Estimates for ideal, clean interfaces

Task: estimate the ML-estimated r2SCAN+rVV10 result for Fm-3m Co2MnGa(110) on P4/mmm FePt(001).
Answer: work of separation per unit area 4.8 J/m²

Q: What does ML-estimated r2SCAN+rVV10 give for tetragonal FePt(001)/orthorhombic perovskite YScO3(100) (remark: this method failed a lab check: work of separation)?
A: The work of separation per unit area is 2.1 J/m².

Q: What does ML-estimated r2SCAN+rVV10 give for hexagonal Cr2AlC(0001)/rhombohedral InF3(01-12) (remark: this method failed a lab check: work of separation)?
A: The work of separation per unit area is 2.6 J/m².

Q: What does ML-estimated r2SCAN+rVV10 give for 3C-Ag(100)/tetragonal TlInTe2(100) (remark: this method failed a lab check: work of separation)?
A: The work of separation per unit area is 0.7 J/m².

Q: What does ML-estimated r2SCAN+rVV10 give for cubic Ir(110)/oP10-CrB4(101)?
A: The work of separation per unit area is 4.6 J/m².

Q: What does ML-estimated r2SCAN+rVV10 give for Rh(111) on a PdSi(111) (MnP type) substrate (remark: this method has passed no lab check, and failed one on pairs that react)?
A: The interface separation energy is 4 J/m².

Task: estimate the ML-estimated r2SCAN+rVV10 result for Pm-3m LaPd3(110) on Fm-3m SrCl2(110) (remark: this method failed a lab check: work of separation).
Answer: work of separation per unit area 0.8 J/m²

Q: What does ML-estimated r2SCAN+rVV10 give for MgCu2-type HfMo2(100)/cubic LaRh2(110)?
A: The work of separation per unit area is 4.3 J/m².

Task: estimate the ML-estimated r2SCAN+rVV10 result for full-Heusler Co2FeAl(111)/CsCl-type YAg(110).
Answer: work of separation per unit area 3.5 J/m²

Q: What does ML-estimated r2SCAN+rVV10 give for cubic TiW(110) [bcc (110)]/cubic VH2(110)?
A: The work of separation per unit area is 3.8 J/m².

Task: estimate the ML-estimated r2SCAN+rVV10 result for B1 TbTe(100)/trigonal CuScS2(11-20) (remark: this method failed a lab check: work of separation).
Answer: work of separation per unit area 1.1 J/m²